Calculated results with some random noise added

Formula, Symmetry, System, Method, Remark, Result
monoclinic hafnium dioxide, P2_1/c, titanium-on-hafnium substitution adjacent to an indium-on-hafnium substitution, approximate HSE, -, (−2/−3) charge transition level above the VBM 5.76 eV
wurtzite GaN, P63mc, O on N's site next to interstitial N, approximate HSE, the host may rearrange around O_N–N_i(+1), (+1/0) charge transition level above the VBM 1.26 eV